Estimated by a model fitted to DFT

Formula, Space group, Case, Functional, Remark, Result
zinc blende Si0.5Ge0.5, -, "N_Ge–H_i complex, modeled as an ordered alloy", ML-predicted HSE06, shallow levels aren't counted, transition level above valence band (0/-1) 1.04 eV
rhombohedral LaAlO3, -, Y_La–Y_La complex, ML-HSE06, shallow levels aren't counted, transition level above valence band (+2/+1) 0.11 eV
4H-SiC, -, Mg_Si–W_C complex, ML-predicted HSE06, shallow levels aren't counted, transition level above valence band (+1/0) 0.43 eV
monoclinic HfO2, "P21/c, no. 14", Te_O–Cu_i complex, surrogate HSE06, shallow levels aren't counted, transition level above valence band (+2/+1) 2.25 eV
zircon (ZrSiO4), -, C_O–Zn_Si complex, ML-HSE06, shallow levels aren't counted, transition level above valence band (+2/+1) 3.26 eV
beta-Si3N4, -, Si_N–Zn_Si complex, surrogate HSE06, shallow levels aren't counted, transition level above valence band (0/-1) 2.74 eV
β-Ga2O3, C2/m, Na on Ga's site next to Zn on Ga's site, ML-estimated HSE06, shallow levels aren't counted, transition level above valence band (0/-1) 1.26 eV
wurtzite ZnO, "P63mc, no. 186", V_Zn–Li_i complex, ML-HSE06, shallow levels aren't counted, transition level above valence band (0/-1) 0.41 eV
monoclinic ZrO2, "P21/c, no. 14", Sc_Zr–V_Zr complex, ML-estimated HSE06, shallow levels aren't counted, transition level above valence band (-1/-2) 2.14 eV
C, "Fd-3m, no. 227", Fe_C–S_C complex, ML-HSE06, shallow levels aren't counted, transition level above valence band (+1/0) 2.81 eV
molybdenite (MoS2), "P63/mmc, no. 194", Al_Mo–Al_Mo complex, ML-HSE06, shallow levels aren't counted, transition level above valence band (-1/-2) 0.28 eV
zinc blende GaAs, -, O_As–Li_i complex, surrogate HSE06, shallow levels aren't counted, transition level above valence band (+2/0) 0.46 eV
diamond cubic Si, Fd-3m, Ag on Si's site next to Sn on Si's site, ML-predicted HSE06, shallow levels aren't counted, transition level above valence band (+1/0) 0.2 eV
wurtzite GaN, P63mc, Mg on Ga's site next to Mo on Ga's site, estimated HSE06, shallow levels aren't counted, transition level above valence band (0/-1) 2.97 eV
wurtzite AlN, "P63mc, no. 186", C_N–Fe_Al complex, ML-HSE06, shallow levels aren't counted, transition level above valence band (-1/-2) 4.46 eV
corundum (Al2O3), -, defect pair of an interstitial Mn atom and an interstitial vanadium atom, ML-HSE06, shallow levels aren't counted, transition level above valence band (+3/+2) 3.33 eV
rutile (TiO2), -, In_Ti–Na_Ti complex, surrogate HSE06, shallow levels aren't counted, transition level above valence band (-1/-2) 0.52 eV
wurtzite BeO, -, Zr_Be–V_O complex, ML-HSE06, shallow levels aren't counted, transition level above valence band (-2/-3) 8.98 eV
cubic Sc2O3, -, Ag_Sc–N_O complex, ML-HSE06, shallow levels aren't counted, transition level above valence band (+3/+2) 0.91 eV
C-type Y2O3, -, N_O–Sn_Y complex, ML-predicted HSE06, shallow levels aren't counted, transition level above valence band (0/-2) 4.43 eV
cassiterite (SnO2), -, Mg_Sn–Si_Sn complex, ML-HSE06, shallow levels aren't counted, transition level above valence band (-1/-2) 1.64 eV
MgO, Fm-3m, N on O's site next to interstitial Cl, ML-HSE06, shallow levels aren't counted, transition level above valence band (0/-1) 4.4 eV
zinc blende GaP, "F-43m, no. 216", Nb_Ga–Se_P complex, surrogate HSE06, shallow levels aren't counted, transition level above valence band (+1/0) 1.67 eV
rutile GeO2, -, La_Ge–N_O complex, ML-estimated HSE06, shallow levels aren't counted, transition level above valence band (+2/0) 1.28 eV
fluorite CeO2, -, F_O–N_O complex, ML-HSE06, shallow levels aren't counted, transition level above valence band (+5/+3) 1.4 eV
α-quartz SiO2, -, C_i–Li_i complex, ML-HSE06, shallow levels aren't counted, transition level above valence band (+2/+1) 2.22 eV
CaF2, Fm-3m, Cl on F's site next to a vacancy of F, ML-estimated HSE06, shallow levels aren't counted, transition level above valence band (+2/+1) 1.33 eV
sinoite (Si2N2O), -, P_O–Sn_Si complex, surrogate HSE06, shallow levels aren't counted, transition level above valence band (-1/-2) 6.08 eV
h-BN, P63/mmc, C on B's site next to Li on B's site, ML-estimated HSE06, shallow levels aren't counted, transition level above valence band (0/-1) 1.79 eV